{"formula": "MgHgSi₂P₄", "sg": "I4̄", "case": "La_Hg", "xc": "ML-r2SCAN with HSE06 band edges", "remark": "further charges may be stable", "transition level above valence band (+1/0) [eV]": 2.02}
{"formula": "AlN", "sg": "P6₃mc", "case": "Y_Al", "xc": "ML-hybrid DFT (HSE06)", "remark": "further charges may be stable", "transition level above valence band (+1/0) [eV]": 0.27}